All results below come from a machine-learned surrogate that estimates what the named method would give; none is a calculation or measurement. Some random noise has been added.

Density functional theory with estimated HSE06 puts the association energy (energy released on pairing, with all species neutral) for the nearest-neighbour configuration of one Au atom in place of a host Ge atom and Pd substituting for Ge in SiGe (F-43m) at about 0.4 eV.
Q: What is the estimated r2SCAN+rVV10 film-substrate work of separation (including relaxation, with the impurity remaining on the surface where it is more stable) for the Mg(0001)-on-B-ended aluminium diboride-type MgB2(0001) interface carrying F impurities at 1.1e15 cm⁻² (remark: this method has passed no lab check, and failed one on pairs that react)? A: 3.9 J/m2.
Going by estimated HSE06, the pairwise binding energy for an extra Mn atom between lattice sites next to a single Hf interstitial in BN (P63/mmc) (remark: all defects neutral) should be 2.0 eV.
In the estimated HSE06 description of one Ag atom in place of a host Ge atom adjacent to Cd on the Ge sublattice in germanium, the pair binding energy (energy of the isolated neutral defects minus that of the neutral pair) is 0.8 eV.
For the Gd/Si(001) interface with Fe at an interstitial site (remark: an idealized interface), estimated r2SCAN gives the segregation energy (minimum dopant energy over interface sites minus its energy within the semiconductor) as about -1.95 eV.
According to estimated HSE06, the binding energy (cost of moving the two defects far apart, all species neutral) for the H_i defect adjacent to Cd on the B sublattice in BAs equals about 1.4 eV.
Density functional theory with estimated HSE06 puts the neutral-interstitial binding energy for an extra Pt atom between lattice sites attached to the dopant-decorated vacancy Zn2V in silicon at about 3.4 eV.
For the separation energy per unit area (after relaxation, impurity kept on the side that minimizes the energy) of the TiN(001)/polar orthorhombic hafnia-type ZrO2(100) junction incorporating 3.1e14 atoms/cm² of Cl (remark: this method failed a lab check: a work of adhesion's change between two substrates), estimated r2SCAN+rVV10 yields 0.84 J/m2.
